# A fitted model's guesses for materials that may not exist

[ML-r2SCAN+rVV10] C12F24CdN10O10 [P-1]: hole mass = 20.4 m_e
[ML-r²SCAN] Sr₂La₂MgCr₃O₁₂ [No. 1]: hole mass = 6.5 m_e
[ML-r²SCAN] Ba₂NaAgF₆ [No. 164]: hole mass = 13.9 m_e
[ML-r²SCAN] YMnIO₆ [No. 149]: hole mass = 13.0 m_e
[ML-r²SCAN] Sc2WN4 [P21/c]: hole mass = 1.29 m_e
[ML-r²SCAN] LiNb3O8 [Cm]: hole mass = 5.2 m_e
[ML-r2SCAN+rVV10] CaInAlSe₄ [No. 130]: hole mass = 0.97 m_e
[ML-r²SCAN] Ba₃SrMg₂Te₆O₂₄ [No. 166]: hole mass = 2.99 m_e
[ML-r²SCAN] ZnSnO₂F₂ [No. 14]: hole mass = 3.18 m_e
[ML-r²SCAN] Lu2Mo3O12 [C2/c]: hole mass = 6.6 m_e
[ML-r²SCAN] Ba₂MgIrO₆ [No. 146]: hole mass = 4.0 m_e
[ML-r2SCAN+rVV10] Na₃NdBr₆ [No. 146]: hole mass = 4.0 m_e
[ML-r2SCAN+rVV10] C₁₉H₁₄NOPS [No. 2]: hole mass = 10.4 m_e
[ML-r2SCAN+rVV10] ThTeS [No. 62]: hole mass = 0.49 m_e
[ML-r2SCAN+rVV10] C₁₄H₁₃I₂BrO₄ [No. 2]: hole mass = 6.6 m_e
[ML-r2SCAN+rVV10] C₇F₅ClBr₂O [No. 4]: hole mass = 6.8 m_e
[ML-r²SCAN] Rb3Ac(AsO4)2 [P-3m1]: hole mass = 7.8 m_e
[ML-r²SCAN] TlSb(MoO₄)₂ [No. 88]: hole mass = 4.2 m_e
[ML-r2SCAN+rVV10] Mg₅(CO₃)₄(OH)₂·4H₂O [No. 14]: hole mass = 17.1 m_e
[ML-r2SCAN+rVV10, averaged at 300 K] Na3AcYBiS6 [C2/m]: mean hole mass = 1.41 mₑ
[ML-r²SCAN] NaLaSn₂O₆ [No. 44]: hole mass = 2.13 m_e
[ML-r²SCAN] Rb₂AgInCl₆ [No. 225]: hole mass = 0.79 m_e
[ML-r2SCAN+rVV10] Cs3Rb3BiAs [P21/c]: hole mass = 2.44 m_e
[ML-r²SCAN] K₃Y₂ScS₆ [No. 12]: hole mass = 0.89 m_e